Estimates for ideal, clean interfaces

## dititanium oxide (0001) [P-3m1] deposited on Ni3Sn4 (20-1) [C2/m]
ML-r2SCAN+rVV10 results
work of separation (WoS): 3.61 J/m²

## Ta2Ni (211) [I4/mcm] deposited on gallium (001) [Cmce]
ML-r2SCAN+rVV10 results
work of separation (WoS): 3.6 J/m²

## TiGa3 (001) [I4/mmm] deposited on cobalt sulfarsenide (010) [Pca21]
ML-r2SCAN+rVV10 results
remark: this method failed a lab check: work of separation
work of separation (WoS): 2.44 J/m²

## tetrapalladium sulfide (100) [P-421c] deposited on zirconium (10-11) [P63/mmc]
ML-r2SCAN+rVV10 results
work of separation (WoS): 4.79 J/m²